Output of a DFT surrogate for real and hypothetical materials (not calculations)

Compound, Space group, Theory, Hyperbolic window width [eV]
LaMnGe3, "Cmmm, No. 65", ML-r2SCAN meta-GGA, 0.000
LiNb3Te2O6, "C2/m, No. 12", ML-r2SCAN meta-GGA, 0.680
Sr2Pd6Pt2Au3, P-31m, ML-r2SCAN meta-GGA, 0.000
Hf4Ti2V3P6, P-6m2, ML-r2SCAN meta-GGA, 0.000
RhPd2Ba4, P2/m, ML-r2SCAN+rVV10, 0.000
NbCoRhZn, "I-4m2, No. 119", ML-r2SCAN meta-GGA, 0.000
Sr10Y3In8Ga2Ir2, "P-3m1, No. 164", ML-r2SCAN meta-GGA, 0.000
La4GaSeS2, "P2/m, No. 10", ML-r2SCAN+rVV10, 0.000
YGa12Cu5, I4/mmm, ML-r2SCAN meta-GGA, 0.000
Ba2La6Al3Zn7Ag2, "Cmm2, No. 35", ML-r2SCAN meta-GGA, 0.000
Ba2VSi3Pd3Au6, "I4/mmm, No. 139", ML-r2SCAN meta-GGA, 0.000
Ca4In5Ge2, "P2/m, No. 10", ML-r2SCAN meta-GGA, 0.000
Er4Cu3NiPd6, "I422, No. 97", ML-r2SCAN meta-GGA, 0.000
Zr4InI3, "P6_3/mmc, No. 194", ML-r2SCAN meta-GGA, 0.000
Ca3Mg2In20Si15Au8, "Immm, No. 71", ML-r2SCAN meta-GGA, 0.000
Ca3FeCo2Ag2N2, "P4/mmm, No. 123", ML-r2SCAN meta-GGA, 0.000
GaSb4S7, "P-3m1, No. 164", ML-r2SCAN+rVV10, 0.014
Y3CuGa3Si2, "P-62m, No. 189", ML-r2SCAN meta-GGA, 0.000
RhMo3B4, "Amm2, No. 38", ML-r2SCAN meta-GGA, 0.000
Hf6Ta5Mn2Ag3, C2/m, ML-r2SCAN meta-GGA, 0.000
LiPd, P-6m2, ML-r2SCAN meta-GGA, 0.944
AuGe4SeS2, P2/m, ML-r2SCAN meta-GGA, 0.000
Mn5Ge, "Cmmm, No. 65", ML-r2SCAN meta-GGA, 0.000
MgAuZn4, "Cmcm, No. 63", ML-r2SCAN meta-GGA, 0.000